1. KZnAlS3 (Cc): ML-r2SCAN+rVV10, without spin-orbit coupling, averaged at 300 K, over all directions mean hole effective mass m_h* 1.68 mₑ
2. orthorhombic ordered MgTe0.75S0.25 (No. 25): ML-HSE06 with spin-orbit coupling where it matters, averaged at 300 K, over all directions direction-averaged hole mass from HSE06 0.70 mₑ